Estimates, from a fitted model

The ML-estimated total thermal conductivity of CoSm2Se4 has a value of 1.05 W/(m K).

The ML-estimated electrical resistivity of NdCr4Al8 [I4/mmm] has a value of 103 μΩ·cm.